Output of a DFT surrogate for materials that may not exist

When Ga1 P15 Pd48 (Cm) is calculated with ML-r2SCAN, the unscreened Drude plasma energy is 2.57 eV. When As1 La1 Ni1 Rh1 Sn1 (Cmm2) is calculated with ML-r2SCAN, the unscreened Drude plasma energy is 3.55 eV. We ran ML-r2SCAN on CaMg2Ga2 (I4/mmm) and found that its unscreened Drude plasma energy is 5.46 eV. We ran ML-r2SCAN on Ag1 Mg1 Pd1 Zn1 (F4̄3m) and found that its unscreened Drude plasma energy is 8.65 eV.